According to ML-HSE06 hybrid DFT, an O-on-F substitution in barium hexafluorotitanate (BaTiF6) in R-3m, no. 166 (remark: further charges may be stable) has a transition level above valence band (0/-1) of 3.55 eV.
According to ML-DD-RSH-CAM, Na vacancy in Cs3NaPb4 in Cmcm (remark: further charges may be stable) has a transition level above valence band (0/-1) of 0.12 eV.
At the ML-DD-RSH-CAM level, a missing Ag atom in MgAg2SiSe4 in I-4, no. 82 (remark: further charges may be stable) shows a transition level above valence band (0/-1) of 0.20 eV.
At the ML-r²SCAN with HSE06 band edges level, Al on Zr's site in ZrSiO4 in I41/amd (remark: further charges may be stable) shows a transition level above valence band (0/-1) of 1.25 eV.
At the ML-r²SCAN with HSE06 band edges level, a vanadium-on-W substitution in tungsten dinitride (WN2) in Fd-3m, no. 227 (remark: further charges may be stable) shows a transition level above valence band (0/-1) of 0.45 eV.
According to ML-HSE06 hybrid DFT, Y on Ce's site in La2CeO5 in Pnma (remark: further charges may be stable) has a transition level above valence band (0/-1) of 0.80 eV.
At the ML-r²SCAN with HSE06 band edges level, a Co-on-Rh substitution in RhInSr3O6 in R-3c, no. 167 (remark: further charges may be stable) shows a transition level above valence band (0/-1) of 1.99 eV.
At the ML-r²SCAN with HSE06 band edges level, a S-on-F substitution in HfRa3F10 in Cmcm, no. 63 (remark: further charges may be stable) shows a transition level above valence band (0/-1) of 4.34 eV.
At the ML-HSE06 hybrid DFT level, a N-on-O substitution in Bi2O6S in C2/c, no. 15 (remark: further charges may be stable) shows a transition level above valence band (0/-1) of 0.92 eV.
According to ML-HSE06 hybrid DFT, a missing H atom in C18H20Au2N8 in P-1, no. 2 (remark: further charges may be stable) has a transition level above valence band (0/-1) of 3.10 eV.
At the ML-DD-RSH-CAM level, a W-on-Mg substitution in MgBaTe2 in Pnma, no. 62 (remark: further charges may be stable) shows a transition level above valence band (0/-1) of 2.14 eV.
According to ML-HSE06 hybrid DFT, N on O's site in LaAlO3 in R-3c (remark: further charges may be stable) has a transition level above valence band (0/-1) of 1.99 eV.
According to ML-HSE06 hybrid DFT, an Al-on-Sn substitution in tin(IV) selenite (Sn(SeO3)2) in P2_1/c, no. 14 (remark: further charges may be stable) has a transition level above valence band (0/-1) of 0.60 eV.
At the ML-r²SCAN with HSE06 band edges level, a Cr-on-vanadium substitution in bismuth vanadate (BiVO4) in I4_1/a, no. 88 (remark: further charges may be stable) shows a transition level above valence band (0/-1) of 2.10 eV.
According to ML-r²SCAN+rVV10 with HSE06 band edges, C on P's site in CdSbP in C2 (remark: further charges may be stable) has a transition level above valence band (0/-1) of 0.01 eV.
According to ML-HSE06 hybrid DFT, a missing Si atom in MgSiSb in Pbca, no. 61 (remark: further charges may be stable) has a transition level above valence band (0/-1) of 0.49 eV.
According to ML-HSE06 hybrid DFT, a F-on-O substitution in WLuO4 in Cmmm, no. 65 (remark: further charges may be stable) has a transition level above valence band (0/-1) of 2.35 eV.
At the ML-r²SCAN with HSE06 band edges level, Ga on Ge's site in LiGaGe in F-43m (remark: further charges may be stable) shows a transition level above valence band (0/-1) of 0.00 eV.
According to ML-HSE06 hybrid DFT, a N-on-Te substitution in SnZnCuAgTe4 in I-4, no. 82 (remark: further charges may be stable) has a transition level above valence band (0/-1) of 0.04 eV.
At the ML-r²SCAN with HSE06 band edges level, Co vacancy in Ca3Be3Co6Se8S4 in P21/c (remark: further charges may be stable) shows a transition level above valence band (0/-1) of 0.72 eV.
According to ML-DD-RSH-CAM, a Ba-on-Ca antisite in Ca2Ba3Ge2N6 in C2/c, no. 15 (remark: further charges may be stable) has a transition level above valence band (0/-1) of 2.88 eV.
At the ML-DD-RSH-CAM level, a Li-on-Ca substitution in In2Ca3Si3O12 in Ia-3d, no. 230 (remark: further charges may be stable) shows a transition level above valence band (0/-1) of 2.42 eV.
According to ML-r²SCAN+rVV10 with HSE06 band edges, a Cl-on-O substitution in C18H32CdN6O8 in C2, no. 5 (remark: further charges may be stable) has a transition level above valence band (0/-1) of 4.55 eV.
At the ML-HSE06 hybrid DFT level, a Mg-on-Ga substitution in Ga2Ag2Te3Se in C2, no. 5 (remark: further charges may be stable) shows a transition level above valence band (0/-1) of 0.02 eV.